Estimates for ideal, clean interfaces

Imma BaAg₂(112)/P6/mmm LaGa₂(101̄2) by ML-estimated r2SCAN+rVV10 -> interfacial work of separation 1.48 J/m²
P3̄m1 PtS₂(0001)/6H SiC(0001)B by ML-estimated r2SCAN+rVV10 -> interfacial work of separation 0.86 J/m²